Estimated by a model fitted to DFT

[ML-predicted r2SCAN+rVV10] Au(111) in contact with orthorhombic perovskite-structured CaTiO3(100) (remark: this method failed a lab check: a work of adhesion's change between two substrates): interfacial work of separation = 0.65 J/m²